Estimates, from a fitted model

# ML-estimated formation enthalpy per atom [eV/atom]; ML-estimated atomic volume [Å³]
ThFe4Se8: -0.72 20.3
UFe2O6: -2.42 11.74
U2.79Ti0.21O6: -3.71 13.58
NpF3 (neptunium trifluoride): -4.07 13.78
ThAg: -0.16 25.2
Th5Sb3: -0.88 29.7
ThTi3: -0.04 21.0
Y2.98Th0.02Fe5O12: -2.59 11.86